Estimates for ideal, clean interfaces

formula, theory, remark, result
chromium(110)/thortveitite-structured yttrium disilicate (111) interface, surrogate r²SCAN+rVV10, this method failed a lab check: a work of adhesion's change between two substrates, work of interfacial separation per unit area 1.58 J/m²
C49 hafnium digermanide (021) deposited on tetragonal dimolybdenum boride (101), surrogate r²SCAN+rVV10, -, interface separation energy 3.36 J/m²